Calculated results with some random noise added

formula & symmetry & system & theory & pairing energy for EF at midgap (positive if bound) [eV] \\
\hline
β-trisilicon tetranitride & P63/m, hexagonal & boron–carbon complex (B_Si–C_N) & approximate HSE06 hybrid DFT & -0.5 \\